Rough figures, taken from calculations and perturbed at random

Task: estimate the approximate hybrid DFT (HSE06) result for La on Hf's site next to Ta on Hf's site in monoclinic HfO2 (space group P21/c).
Answer: association energy (positive means attraction) for (La_Hf–Ta_Hf)^• from La_Hf^× + Ta_Hf^• -0.22 eV

Q: What does approximate hybrid DFT (HSE06) give for the (Li_Be + Vac_Be) complex in α-BeO (remark: Li_Be–v_Be can rearrange into a lower defect)?
A: The association energy (positive means attraction) for (Li_Be–Vac_Be)′ from Li_Be′ + Vac_Be^× is 0.51 eV.

Task: estimate the approximate hybrid DFT (HSE06) result for the (Be_Ga + Si_As) complex in GaAs.
Answer: (-/2-) charge transition level above the VBM 0.05 eV

Task: estimate the approximate DFT (r2SCAN) result for Ta interstitial migration in BAs (space group F-43m) (zinc-blende, q = +1).
Answer: energy barrier for three-dimensional migration 3.19 eV

Q: What does approximate hybrid DFT (HSE06) give for the (Fe_Ga + H_i) complex in beta-Ga2O3?
A: The association energy (positive means attraction) for Fermi level at the host's own trapped hole's level is -0.16 eV.

Q: What does approximate hybrid DFT (HSE06) give for the (Mg_Al + H_i) complex in theta-Al2O3?
A: The (+/0) charge transition level above the VBM is -0.12 eV.

Task: estimate the approximate hybrid DFT (HSE06) result for the (C_As + Zn_Ga) complex in CuAu-I ordered In0.5Ga0.5As (modeled as an ordered alloy).
Answer: association energy (positive means attraction) for neutral pair from neutral constituents -0.74 eV

Q: What does approximate hybrid DFT (HSE06) give for the (Mg_C + S_C) complex in diamond (C)?
A: The association energy (positive means attraction) for E_F at the VBM is 0.92 eV.

Task: estimate the approximate hybrid DFT (HSE06) result for the (Ga_Mg + Vac_O) complex in MgO.
Answer: (0/-) charge transition level below the CBM 0.89 eV

Q: What does approximate hybrid DFT (HSE06) give for the (Al_Zn + Vac_O) complex in InGaZnO4 (space group P2/m) (modeled as an ordered alloy)?
A: The association energy (positive means attraction) for (Al_Zn–Vac_O)^••• from Al_Zn^• + Vac_O^•• is -0.54 eV.

Q: What does approximate hybrid DFT (HSE06) give for the (Al_B + Be_B) complex in hexagonal BN?
A: The association energy (positive means attraction) for (Al_B–Be_B)′ from Al_B^× + Be_B′ is 0.19 eV.

Q: What does approximate DFT (r2SCAN) give for Ti migration by the vacancy mechanism in GaP (space group F-43m) (zinc-blende, on Ga's site, paired with a vacancy of Ga, charge -2)?
A: The energy barrier for three-dimensional migration is 2.56 eV.